Estimates from a network trained on simulations for known or invented materials.

* Bi3LaN (010) [Cccm]: ML-DFT (r2SCAN) adsorption energy E_ads of N at the r2SCAN level 1.39 eV
* ScPd/InAlP2(110) contact: ML-r2SCAN with HSE06 band edges (remark: this method failed a lab check) Schottky barrier to the conduction band 0.88 eV